Machine-learning estimates for real and hypothetical materials (not calculations)

ML-r2SCAN with hybrid band edges run on a-Nd₀.₇Hf₀.₃O₁.₆₅ gate dielectric on 4H-SiC (remark: a learned potential made the glass; this method failed a lab check; 4f levels left out) finished: electron barrier = 0.2 eV
ML-RPBE run on monoclinic MnTi₄Hf(100) surface (C2/m) finished: adsorption energy of OH by RPBE = -2.1 eV
ML-r²SCAN run on hexagonal GaCo₆Ge (P6̄m2) finished: bulk modulus = 176 GPa
ML-HSE06 + SOC run on interface of In₀.₃₁₂₅Ga₀.₆₈₇₅As with Si₀.₅₉₃₇₅Ge₀.₄₀₆₂₅ (substrate: Si₀.₂₅Ge₀.₇₅(110)) (remark: this method failed a lab check) finished: hole barrier from the first layer into the second = 0.1 eV
ML-r2SCAN+D3 run on amorphous Ge37Ga13Te31Se19 (remark: a learned potential made the glass) finished: predicted gap without tail states = 1.2 eV
ML-r²SCAN run on Ca3Ta on amorphous HfO2 (remark: a learned potential made the glass; this method failed a lab check) finished: effective work function = 3.2 eV
ML-r2SCAN+rVV10 run on W2S5 (R-3m) finished: formation energy = -0.6 eV/atom
ML-r2SCAN+rVV10 run on copper indium diselenide (101)/dicalcium silicate (110) interface (remark: this method failed a lab check) finished: work of separation = 0.9 J/m²
an ML model of a learned potential run on glassy Si₀.₅₂Sc₀.₄₈ finished: density = 3.6 g/cm³
ML-r2SCAN+rVV10 with HSE06 band edges run on monolayer WSi2N4 on TiTe2 (remark: this method failed a lab check) finished: electron barrier = 2.0 eV
ML-r2SCAN+rVV10 run on lithium (100)/rhombohedral indium monoselenide (0001) interface (remark: this method failed a lab check) finished: work of separation = 1.2 J/m²
ML-HSE run on amorphous Si93Al4La3 oxynitride with 14% N (remark: a learned potential made the glass) finished: predicted gap with tail states = 4.9 eV